## Pt(111) on KCl(001) (rock salt structure)
ML-r²SCAN+rVV10 with HSE06 band edges results
electron barrier: 3.73 eV